Machine-learning estimates, not calculations

Q: What does surrogate HSE06 give for the complex formed by vanadium in an interstitial position and a Se-on-O substitution in bixbyite Sc$_2$O$_3$ (remark: shallow levels aren't counted)?
A: The (+3/+5) CTL above the VBM is 0.96 eV.

Task: estimate the estimated HSE06 result for Ag in place of one Ga atom next to interstitial K in zinc-blende GaAs.
Answer: complex binding energy, Ag_Ga(-1) + K_i(+1) → Ag_Ga–K_i(0) 0.53 eV

Q: What does ML-predicted HSE06 give for In on Al's site next to interstitial Cr in rhombohedral LaAlO3 (R-3c)?
A: The binding energy of the -1 complex is 0.3 eV.

Q: What does estimated r2SCAN give for Ti-site Fe with an adjacent Ti vacancy in TiC (Fm-3m) (rock-salt)?
A: The migration energy is 5.09 eV.

Task: estimate the ML-predicted HSE06 result for the nearest-neighbour configuration of C occupying one O site and an empty Si lattice site in zircon, ZrSiO4.
Answer: charge-conserving binding energy for C_O(+6) + v_Si(-1) → C_O–v_Si(+5) 7.56 eV

Task: estimate the surrogate HSE06 result for interstitial nitrogen beside tungsten on the molybdenum site in 2H-MoS2 (P63/mmc).
Answer: neutral binding energy 0.11 eV

Q: What does estimated HSE06 give for a single C atom replacing N paired with substitutional Mg on the Si site at nearest-neighbour distance in β-Si3N4 (P63/m) (remark: shallow levels aren't counted)?
A: The thermodynamic -2/-3 level above the valence band is 3.81 eV.

Q: What does ML-estimated HSE06 give for a complex of silver in place of one gallium atom and fluorine substituting for nitrogen in wurtzite GaN (remark: shallow levels aren't counted)?
A: The transition level above valence band (+1/0) is 0.65 eV.